Estimated by a model fitted to DFT

Task: estimate the ML-predicted r²SCAN result for In migration by the vacancy mechanism in HfO2 (Pca21) (polar orthorhombic, on Hf's site, paired with a vacancy of Hf, charge -5).
Answer: migration barrier 2.35 eV

Task: estimate the surrogate HSE result for a vacancy–potassium defect pair (V(Si)–K(i)) in 4H-silicon carbide.
Answer: association energy (positive means attraction) for neutral defects 3.84 eV

Q: What does ML-predicted HSE give for a carbon–magnesium defect pair (C(Al)–Mg(Al)) in θ-aluminum oxide (C2/m, no. 12)?
A: The association energy (positive means attraction) for neutral defects is 4.9 eV.